Estimated by a model fitted to DFT

- Ta₂B(001) with a Be(0001) overlayer: ML-predicted r²SCAN+rVV10 ideal work of separation (W_sep) 4.27 J/m²
- FeAs₂(101) with a TiC(100) overlayer: ML-predicted r²SCAN+rVV10 (remark: this method failed a lab check: work of separation) ideal work of separation (W_sep) 2.3 J/m²
- RbTbSe₂(0001) with a MoP(10-11) overlayer: ML-predicted r²SCAN+rVV10 (remark: this method failed a lab check: work of separation) ideal work of separation (W_sep) 0.44 J/m²
- VN(001) (rock salt structure) with a Mo(110) overlayer: ML-predicted r²SCAN+rVV10 (remark: this method has passed no lab check, and failed one on pairs that react) separation work 2.87 J/m²
- YSe(100) with a Ra(100) overlayer: ML-predicted r²SCAN+rVV10 ideal work of separation (W_sep) 0.54 J/m²
- KNbO₃(010) with a Co₂MnSn(100) overlayer: ML-predicted r²SCAN+rVV10 (remark: this method failed a lab check: work of separation) ideal work of separation (W_sep) 1.7 J/m²
- NiSi(011) with a Pd₃Te₂(110) overlayer: ML-predicted r²SCAN+rVV10 ideal work of separation (W_sep) 2.48 J/m²
- ZrMo₂(110) with a TaTe₄(110) overlayer: ML-predicted r²SCAN+rVV10 ideal work of separation (W_sep) 2.6 J/m²